# ML estimates for real and hypothetical materials (not simulated directly)

Crystal  Space group  Case  Method  Remark  Result
ZnO  P63mc  Ho on Zn's site  ML-HSE06 hybrid DFT  further charges may be stable; 4f levels left out  transition level above valence band (+1/0) 2.5 eV
Ni3Ge/InAlAs2 (001) interface  -  -  ML-r2SCAN meta-GGA  -  interface energy 1.1 J/m²